Calculated results with some random noise added

| formula | space group | system | theory | remark | result |
|---|---|---|---|---|---|
| monoclinic HfO2 | - | As interstitial with charge +3 | approximate r2SCAN | - | migration barrier (along [1 0 1]) 3.5 eV |
| fluorite CaF2 | - | In_int, q = +1 | approximate r2SCAN | r2SCAN's barrier changed by -0.34 eV from the smaller supercell to the larger, so it may not be converged in the cell's size | migration barrier (in all three dimensions) 1.73 eV |
| rhombohedral LaAlO3 | - | Na atom at an interstitial site, q = +1 | approximate r2SCAN | - | migration energy (in all three dimensions) 1.59 eV |
| In0.5Ga0.5As, with In and Ga in alternate (001) planes (the real alloy is mostly random) | - | interstitially diffusing Zr, q = +2 | approximate HSE06 | - | kinetic barrier to long-range diffusion (within the (0 0 1) plane) 1.44 eV |
| C | Fd-3m | diffusing Cr interstitials in the 0 charge state, diamond-cubic | approximate r2SCAN | At the highest saddle the closed shell isn't the lowest electronic state | migration energy (in all three dimensions) 3.21 eV |
| rutile TiO2 | - | +4 state of the Zr interstitial | approximate r2SCAN | In r2SCAN a form with the displaced host atom further from the guest, or the host further rearranged, lies up to 0.5 eV below the lowest compact form | migration barrier (along [0 0 1]) 1.88 eV |
| ZnS | - | +1 state of interstitial As atoms, zinc-blende | approximate HSE06 | - | migration barrier (in all three dimensions) 0.83 eV |
| ZrO2 | - | Ru_i with charge +1, monoclinic, unpaired electrons: 1 | approximate r2SCAN | - | long-range migration barrier (within the (1 0 0) plane) 2.77 eV |